Rough figures, taken from calculations and perturbed at random.

Note that the approximate DFT-r2SCAN upper bound on the migration barrier in the (0 1 0) plane for C migration by the interstitial mechanism in TiSi2 (Fddd, C54) is 0.94 eV.
Q: What is the approximate DFT-r2SCAN upper limit of the migration energy for three-dimensional diffusion for migration of the H interstitial in ZrO2 (P2_1/c, monoclinic, q=+1)? A: about 1.49 eV.
For migration of the Hf interstitial in InGaAs2 (P-4m2, ordered zinc-blende, q=+2), the upper limit of the migration energy for three-dimensional diffusion at the approximate DFT-r2SCAN level of theory is 1.41 eV.
For Zn migration by the interstitial mechanism in Ga2O3 (C2/m, β-phase, charge +2), approximate DFT-r2SCAN gives the upper limit of the migration energy for three-dimensional diffusion as about 1.5 eV.
With exchange and correlation described by approximate DFT-r2SCAN, the upper limit of the migration energy for three-dimensional diffusion for Mg migration by the vacancy mechanism in Ti (P63/mmc, hcp, on Ti's site, paired with a vacancy of Ti) is about 0.58 eV.
The approximate DFT-r2SCAN prediction for the upper limit of the migration energy for three-dimensional diffusion of diffusion of the C_N-v_N complex in AlN (P6_3mc, wurtzite, q=0) is 5.57 eV.
